1. CdAlCl4 bilayer: ML-r2SCAN+rVV10 (remark: this method failed a lab check) work of separation 0.17 J m⁻²
2. PdSeO3 bilayer: ML-r2SCAN+rVV10 (remark: this method failed a lab check) work of separation 0.41 J m⁻²